{"formula": "AgHg2AlS4", "sg": "I-42m", "case": "Mg on Al's site", "xc": "ML-r2SCAN with HSE06 band edges", "remark": "further charges may be stable", "(0/-1) charge transition level above the VBM [eV]": 0.20}
{"formula": "Cd3CaO4", "sg": "P-43m, No. 215", "case": "Co incorporated on the Ca sublattice", "xc": "ML-DD-RSH-CAM", "remark": "further charges may be stable", "(0/-1) charge transition level above the VBM [eV]": 3.74}
{"formula": "Ge8Se7S", "sg": "P-1, No. 2", "case": "As incorporated on the Se sublattice", "xc": "ML-HSE06", "remark": "further charges may be stable", "(0/-1) charge transition level above the VBM [eV]": 0.15}
{"formula": "PdS2", "sg": "R-3m", "case": "N on S's site", "xc": "ML-r2SCAN+rVV10 with HSE06 band edges", "remark": "further charges may be stable", "(0/-1) charge transition level above the VBM [eV]": 0.92}
{"formula": "LuRbP2S6", "sg": "P-1, No. 2", "case": "Ga incorporated on the Lu sublattice", "xc": "ML-r2SCAN+rVV10 with HSE06 band edges", "remark": "further charges may be stable", "(0/-1) charge transition level above the VBM [eV]": 2.72}
{"formula": "ZnCd3Te4", "sg": "I-42m, No. 121", "case": "Li incorporated on the Cd sublattice", "xc": "ML-r2SCAN+rVV10 with HSE06 band edges", "remark": "further charges may be stable", "(0/-1) charge transition level above the VBM [eV]": 0.04}
{"formula": "VZn2N3", "sg": "Cmc2_1, No. 36", "case": "native N interstitial", "xc": "ML-HSE06", "remark": "further charges may be stable", "(0/-1) charge transition level above the VBM [eV]": 2.00}
{"formula": "Sr3NaSO3F4", "sg": "P2, No. 3", "case": "C incorporated on the O sublattice", "xc": "ML-HSE06", "remark": "further charges may be stable", "(0/-1) charge transition level above the VBM [eV]": 2.84}
{"formula": "HgCu2GeS4", "sg": "I-42m, No. 121", "case": "Al incorporated on the Ge sublattice", "xc": "ML-r2SCAN with HSE06 band edges", "remark": "further charges may be stable", "(0/-1) charge transition level above the VBM [eV]": 0.03}
{"formula": "SnTe", "sg": "Pnma, No. 62", "case": "N incorporated on the Te sublattice", "xc": "ML-r2SCAN+rVV10 with HSE06 band edges", "remark": "further charges may be stable", "(0/-1) charge transition level above the VBM [eV]": 0.00}
{"formula": "Lu2Te3", "sg": "R-3m, No. 166", "case": "Lu on the Te site", "xc": "ML-r2SCAN+rVV10 with HSE06 band edges", "remark": "further charges may be stable", "(0/-1) charge transition level above the VBM [eV]": 1.43}
{"formula": "MnTiSr2Si2O10", "sg": "C2/m, No. 12", "case": "Li incorporated on the Sr sublattice", "xc": "ML-r2SCAN with HSE06 band edges", "remark": "further charges may be stable", "(0/-1) charge transition level above the VBM [eV]": 1.12}
{"formula": "AlGa3N4", "sg": "P-43m, No. 215", "case": "Mg incorporated on the Ga sublattice", "xc": "ML-HSE06", "remark": "further charges may be stable", "(0/-1) charge transition level above the VBM [eV]": 0.42}
{"formula": "GeSi4O2S4", "sg": "I-4m2, No. 119", "case": "Mg incorporated on the Ge sublattice", "xc": "ML-r2SCAN with HSE06 band edges", "remark": "further charges may be stable", "(0/-1) charge transition level above the VBM [eV]": 2.75}
{"formula": "CdNa6Cl8", "sg": "Fm-3m, No. 225", "case": "Se incorporated on the Cl sublattice", "xc": "ML-r2SCAN with HSE06 band edges", "remark": "further charges may be stable", "(0/-1) charge transition level above the VBM [eV]": 2.66}
{"formula": "MgHgTe2", "sg": "I-42d", "case": "Te vacancy", "xc": "ML-r2SCAN+rVV10 with HSE06 band edges", "remark": "further charges may be stable", "(0/-1) charge transition level above the VBM [eV]": 1.41}
{"formula": "BPS4", "sg": "I222, No. 23", "case": "Be incorporated on the B sublattice", "xc": "ML-HSE06", "remark": "further charges may be stable", "(0/-1) charge transition level above the VBM [eV]": 0.62}
{"formula": "Na6NBr3", "sg": "Ibca, No. 73", "case": "missing Br atom", "xc": "ML-DD-RSH-CAM", "remark": "further charges may be stable", "(0/-1) charge transition level above the VBM [eV]": 3.31}
{"formula": "Hf2N2Se", "sg": "P6_3/mmc, No. 194", "case": "Pd incorporated on the Hf sublattice", "xc": "ML-r2SCAN with HSE06 band edges", "remark": "further charges may be stable", "(0/-1) charge transition level above the VBM [eV]": 0.34}
{"formula": "AlFeCrTi", "sg": "F-43m, No. 216", "case": "native Fe interstitial", "xc": "ML-HSE06", "remark": "further charges may be stable", "(0/-1) charge transition level above the VBM [eV]": 0.93}
{"formula": "CaSnC2O6", "sg": "R-3, No. 148", "case": "Fe incorporated on the Sn sublattice", "xc": "ML-HSE06", "remark": "further charges may be stable", "(0/-1) charge transition level above the VBM [eV]": 3.55}
{"formula": "BiCa2F", "sg": "P2_1/c, No. 14", "case": "O incorporated on the F sublattice", "xc": "ML-r2SCAN+rVV10 with HSE06 band edges", "remark": "further charges may be stable", "(0/-1) charge transition level above the VBM [eV]": 0.06}
{"formula": "Al6HgAg6O13", "sg": "R-3, No. 148", "case": "Mg incorporated on the Al sublattice", "xc": "ML-HSE06", "remark": "further charges may be stable", "(0/-1) charge transition level above the VBM [eV]": 0.20}
{"formula": "MgGe2O5", "sg": "P-1, No. 2", "case": "Ti incorporated on the O sublattice", "xc": "ML-HSE06", "remark": "further charges may be stable", "(0/-1) charge transition level above the VBM [eV]": 4.05}